Task: estimate the ML-r2SCAN+rVV10 shifted to the HSE06 gap result for triclinic C6H11BrO2 (No. 2).
Answer: estimated offset of the absorption onset above the band gap 0.117 eV

Task: estimate the ML-r2SCAN+rVV10 shifted to the HSE06 gap result for C10H22O4FSn2 (P-1).
Answer: estimated offset of the absorption onset above the band gap 0.113 eV

Task: estimate the ML-r2SCAN+rVV10 shifted to the HSE06 gap result for monoclinic CsYGeS4 (No. 4).
Answer: estimated offset of the absorption onset above the band gap 0.232 eV

Task: estimate the ML-r2SCAN+rVV10 shifted to the HSE06 gap result for orthorhombic CsNaS (No. 63).
Answer: estimated offset of the absorption onset above the band gap 0.172 eV

Q: What does ML-r2SCAN+rVV10 shifted to the HSE06 gap give for monoclinic SrTaAlPb3O8 (No. 15)?
A: The estimated offset of the absorption onset above the band gap is 0.391 eV.

Q: What does ML-r2SCAN+rVV10 shifted to the HSE06 gap give for orthorhombic Ge14H20SrO2 (No. 43)?
A: The estimated offset of the absorption onset above the band gap is 0.126 eV.

Q: What does ML-r2SCAN shifted to the HSE06 gap give for monoclinic Ca2GeAs2 (No. 14)?
A: The estimated offset of the absorption onset above the band gap is 0.337 eV.

Q: What does ML-r2SCAN shifted to the HSE06 gap give for cubic Pm2Ti2O7 (No. 227) (remark: 4f levels left out)?
A: The estimated offset of the absorption onset above the band gap is 0.108 eV.

Task: estimate the ML-r2SCAN+rVV10 shifted to the HSE06 gap result for monoclinic K2YNpS4 (No. 10).
Answer: estimated offset of the absorption onset above the band gap 0.084 eV

Task: estimate the ML-r2SCAN+rVV10 shifted to the HSE06 gap result for monoclinic Ba3P2Se8 (No. 14).
Answer: estimated offset of the absorption onset above the band gap 0.548 eV

Task: estimate the ML-r2SCAN+rVV10 shifted to the HSE06 gap result for tetragonal Ti2S9 (No. 82).
Answer: estimated offset of the absorption onset above the band gap 0.114 eV

Q: What does ML-r2SCAN shifted to the HSE06 gap give for tetragonal Tl2ZnCaF6 (No. 139)?
A: The estimated offset of the absorption onset above the band gap is 0.100 eV.

Task: estimate the ML-r2SCAN+rVV10 shifted to the HSE06 gap result for I2O3Cl4 (P-1).
Answer: estimated offset of the absorption onset above the band gap 0.098 eV

Q: What does ML-r2SCAN+rVV10 shifted to the HSE06 gap give for trigonal RbAgPuCl6 (No. 149)?
A: The estimated offset of the absorption onset above the band gap is 0.049 eV.

Q: What does ML-r2SCAN+rVV10 shifted to the HSE06 gap give for orthorhombic NdSCl (No. 59) (remark: 4f levels left out)?
A: The estimated offset of the absorption onset above the band gap is 0.309 eV.

Task: estimate the ML-r2SCAN+rVV10 shifted to the HSE06 gap result for monoclinic ScBiTe2F2 (No. 14).
Answer: estimated offset of the absorption onset above the band gap 0.302 eV